Estimated by a model fitted to DFT

ML-predicted r2SCAN+rVV10 gives a cubic ScPt(110)/orthorhombic gadolinium aluminate (001) stack (remark: this method failed a lab check: work of separation) a work of separation W_sep of 1.5 J m⁻².

ML-predicted r2SCAN+rVV10 predicts that a nickel(001) coating on Li-ended lithium aluminate (101) (remark: this method failed a lab check: a work of adhesion's change between two substrates) has a work of separation W_sep of 1 J m⁻².

ML-predicted r2SCAN+rVV10 predicts that a rhombohedral arsenic(0001)/hexagonal molybdenum diselenide (0001) stack (remark: this method failed a lab check: work of separation) has a work of separation W_sep of 0.3 J m⁻².

ML-predicted r2SCAN+rVV10 predicts that Pmn21 Te2SO7(010) on I4/mcm RbN3(001) has a work of separation W_sep of 0.3 J m⁻².

ML-predicted r2SCAN+rVV10 gives Immm Nb3B4(001) on Pm-3m Sr3SnO(100) a work of separation W_sep of 2 J m⁻².

ML-predicted r2SCAN+rVV10 predicts that a δ-Ni₂Si(101)/orthorhombic cobalt monoboride (110) stack has a work of separation W_sep of 4.6 J m⁻².

ML-predicted r2SCAN+rVV10 predicts that a hexagonal AuSn(10-11)/tetragonal tungsten disilicide (001) stack has a work of separation W_sep of 2.1 J m⁻².

ML-predicted r2SCAN+rVV10 predicts that a cubic scandium trialuminide (100)/cubic sodium chloride (110) stack (remark: this method failed a lab check: work of separation) has a work of separation W_sep of 0.5 J m⁻².